Approximate values from a learned model for possibly hypothetical materials (not first-principles results).

KCdSbTe3 (space group P21/m)
functional: ML-r2SCAN+rVV10
electron effective mass: 0.272 mₑ

ordered Ba$_{0.75}$Ca$_{0.25}$Te (space group #13)
functional: ML-r2SCAN+rVV10
electron effective mass: 0.39 mₑ